Rough figures, taken from calculations and perturbed at random

At the approximate HSE06 level, the La_Hf-H_i pair in ferroelectric orthorhombic HfO2 (remark: the host may rearrange around La_Hf–H_i(+2); the host may rearrange around La_Hf(+1)) shows a binding energy of the +2 complex of 0.07 eV.
According to approximate HSE06, the As_Si-F_i complex in 4H-SiC (space group P63mc) has a binding energy of the +2 complex of -0.42 eV.